Neural-network predictions

* interface of Pb₀.₅Ba₀.₅TiO₃ with KTaO₃, strained to KTaO₃ (001): an ML model of a dielectric-dependent hybrid+SOC (remark: this method failed a lab check) ΔEv (Ba₀.₅Pb₀.₅TiO₃ relative to KTaO₃) 0.93 eV
* SrSnO3/BaTi0.25Ge0.75O3 on Sr0.5Pb0.5HfO3(001): an ML model of a dielectric-dependent hybrid+SOC (remark: this method failed a lab check) ΔEv (SrSnO₃ relative to BaTi₀.₂₅Ge₀.₇₅O₃) -0.84 eV
* KTaO3/YSc0.75Lu0.25O3 on SrZrO3(001): an ML model of a dielectric-dependent hybrid+SOC (remark: this method failed a lab check) ΔEv (KTaO₃ relative to YSc₀.₇₅Lu₀.₂₅O₃) 0.01 eV
* interface of β-Al₀.₇₅In₀.₅Ga₀.₇₅O₃ with β-Ga₁.₅Al₀.₅O₃, strained to β-Sc₂O₃ (−201): an ML model of a dielectric-dependent hybrid+SOC (remark: this method failed a lab check) ΔEv (β-Al₀.₇₅In₀.₅Ga₀.₇₅O₃ relative to β-Al₀.₅Ga₁.₅O₃) 0.25 eV
* interface of β-Al₁.₂₅In₀.₂₅Ga₀.₅O₃ with β-Ga₀.₇₅Al₁.₂₅O₃, strained to β-AlGaO₃ (010): an ML model of a dielectric-dependent hybrid+SOC (remark: this method failed a lab check) ΔEv (β-Al₁.₂₅In₀.₂₅Ga₀.₅O₃ relative to β-Al₁.₂₅Ga₀.₇₅O₃) -0.06 eV
* interface of β-Al₀.₂₅In₀.₂₅Ga₁.₅O₃ with β-In₀.₅Al₁.₅O₃, strained to β-In₀.₂₅Ga₁.₇₅O₃ (010): an ML model of a dielectric-dependent hybrid+SOC (remark: this method failed a lab check) ΔEv (β-Al₀.₂₅In₀.₂₅Ga₁.₅O₃ relative to β-Al₁.₅In₀.₅O₃) 0.25 eV
* interface of β-Ga₀.₇₅Al₁.₂₅O₃ with β-In₀.₂₅Al₀.₇₅GaO₃, strained to β-Al₀.₅Ga₁.₅O₃ (010): an ML model of a dielectric-dependent hybrid+SOC (remark: this method failed a lab check) ΔEv (β-Al₁.₂₅Ga₀.₇₅O₃ relative to β-Al₀.₇₅In₀.₂₅GaO₃) -0.10 eV
* interface of YLuO₃ with KTaO₃, strained to PbGeO₃ (001): an ML model of a dielectric-dependent hybrid+SOC (remark: this method failed a lab check) ΔEv (YLuO₃ relative to KTaO₃) 0.65 eV